Estimates, from a fitted model

Columns: ML-estimated band-gap energy [electron volts]; ML-estimated thermal conductivity [W/(m K)]
Ba2SbAsS5: 2.0 0.71
Ba2TbRu0.1Nb0.9O6 (#87): 2.4 2.44
Zn0.9Mg0.1Ga2O4: 4.6 9.2
InLi5S4: 3.6 3.75
NaYS6Se2: 2.1 1.15
LaIn3Se6: 1.1 0.58
F3Co(MoO3)4: 2.2 1.98
VK3Ge2N4: 1.8 3.04